Surrogate-model predictions

P63/mmc Tc(0001) on P-3m1 TiSe2(0001) was studied in surrogate r2SCAN+rVV10, where its work per unit area to separate the interface into two free surfaces equals 1.6 J/m2. V3B2 (100) on top of AgAlO2 (10-10) was studied in surrogate r2SCAN+rVV10 (remark: this method failed a lab check: work of separation), where its work per unit area to separate the interface into two free surfaces equals 2.4 J/m2. cubic HfO2 (111) on top of 6H SiC (0001)B was studied in surrogate r2SCAN+rVV10, where its work per unit area to separate the interface into two free surfaces equals 2.3 J/m2. Within surrogate r2SCAN+rVV10, Ti5Si3 (10-11) on top of Ti2AlN (10-10) is found to have a work per unit area to separate the interface into two free surfaces of 2.3 J/m2. Fm-3m HgF2(110) on P31c Si3N4(10-10) was studied in surrogate r2SCAN+rVV10, where its work per unit area to separate the interface into two free surfaces equals 2.7 J/m2. MgAg (110) on top of HgCdTe2 (112) [zincblende (110)] was studied in surrogate r2SCAN+rVV10 (remark: this method failed a lab check: work of separation), where its work per unit area to separate the interface into two free surfaces equals 1.1 J/m2. Within surrogate r2SCAN+rVV10, TaC (100) on top of FeSn (0001) is found to have a work per unit area to separate the interface into two free surfaces of 3 J/m2. Ge (110) on top of ferroelectric orthorhombic HfO2 (110) was studied in surrogate r2SCAN+rVV10, where its work per unit area to separate the interface into two free surfaces equals 1.1 J/m2. NaHoS2 (10-11) on top of rhombohedral GeTe (11-20) was studied in surrogate r2SCAN+rVV10, where its work per unit area to separate the interface into two free surfaces equals 0.5 J/m2. cubic TaN (100) on top of Cu2ZnSiS4 (110) was studied in surrogate r2SCAN+rVV10 (remark: this method failed a lab check: work of separation), where its work per unit area to separate the interface into two free surfaces equals 1 J/m2. Al (100) on top of SnF3 (100) was studied in surrogate r2SCAN+rVV10 (remark: this method failed a lab check: work of separation), where its work per unit area to separate the interface into two free surfaces equals 0.5 J/m2. Re (0001) on top of BaCO3 (001) was studied in surrogate r2SCAN+rVV10 (remark: this method failed a lab check: work of separation), where its work per unit area to separate the interface into two free surfaces equals 0.4 J/m2. Sc2O2S (0001) on top of InSe (0001) (P-6m2) was studied in surrogate r2SCAN+rVV10, where its work per unit area to separate the interface into two free surfaces equals 0.2 J/m2. CoPt (100) on top of SrPd5 (0001) was studied in surrogate r2SCAN+rVV10, where its work per unit area to separate the interface into two free surfaces equals 3.8 J/m2. Within surrogate r2SCAN+rVV10, Nb(110) on B-ended MoB2(0001) (rhombohedral MoB2 structure) (remark: this method has passed no lab check, and failed one on pairs that react) is found to have a reversible work per unit area to separate the interface into two free surfaces of 5.8 J/m2. Within surrogate r2SCAN+rVV10, PbTe (100) on top of BaSe3 (001) is found to have a work per unit area to separate the interface into two free surfaces of 0.3 J/m2.